# Properties predicted by machine learning for possibly hypothetical materials

film of CaI₂ (0001) [P3̄m1] on Nd₂O₃ (0001) [P3̄m1] by ML-r²SCAN+rVV10 (remark: this method failed a lab check) => work of separation per unit area 0.26 J m-2
film of NaMgF₃ (010) [Pnma] on MoTe₂ (0001) [P6₃/mmc] by ML-r²SCAN+rVV10 (remark: this method failed a lab check) => work of separation per unit area 0.34 J m-2
film of Cu₂SnTe₃ (010) [Imm2] on CuInSe₂ (110) [I4̄2d], lattice match 2 by ML-r²SCAN+rVV10 (remark: this method failed a lab check) => work of separation per unit area 0.56 J m-2
film of SnO₂ (101) [P4₂/mnm] on LuTaO₄ (010) [P2/c] by ML-r²SCAN+rVV10 (remark: this method failed a lab check) => work of separation per unit area 1.77 J m-2
film of ZnF₂ (100) [P4₂/mnm] on Cs₂O (0001) [R3̄m] by ML-r²SCAN+rVV10 (remark: this method failed a lab check) => work of separation per unit area 0.42 J m-2
film of NbPd₃ (001) [I4/mmm] on BaTiO₃ (100) [Amm2] by ML-r²SCAN+rVV10 (remark: this method failed a lab check) => work of separation per unit area 2.92 J m-2
Fmmm Rb2P3(001) on Imma Zn2SnO4(001) [spinel (100)] by ML-r²SCAN+rVV10 (remark: this method failed a lab check) => work of separation per unit area 0.70 J m-2
Pnma BaSi2O5(100) on R-3c AlF3(10-14) by ML-r²SCAN+rVV10 (remark: this method failed a lab check) => work of separation per unit area 0.35 J m-2
Pbca ZnSb(001) on Pnma HfSi(210) by ML-r²SCAN+rVV10 (remark: this method failed a lab check) => work of separation per unit area 1.38 J m-2
film of SrO (100) [Fm3̄m] on NiAs (101̄0) [P6₃/mmc] by ML-r²SCAN+rVV10 (remark: this method failed a lab check) => work of separation per unit area 0.52 J m-2
film of Ca₃WO₆ (101̄) [P2₁/c] on CaZrO₃ (001) [Pnma] by ML-r²SCAN+rVV10 (remark: this method failed a lab check) => work of separation per unit area 2.75 J m-2
film of AlGaN₂ (100) [Pmc2₁] [wurtzite (11-20)] on BaSnO₃ (100) [Pm3̄m] by ML-r²SCAN+rVV10 (remark: this method failed a lab check) => work of separation per unit area 3.00 J m-2